Predictions of a model fitted to DFT for possibly hypothetical materials (not first-principles results)

FePdP (space group Pnma) by ML-r2SCAN => highest spin moment in any atom-centred sphere 2.07 μB